A fitted model's guesses for materials that may not exist (not simulated directly)

Task: estimate the ML-r2SCAN meta-GGA result for a V_{H}× center in C₄H₇Cl₃O in P2₁/c (in the hydrogen-rich limit).
Answer: formation energy 1.78 eV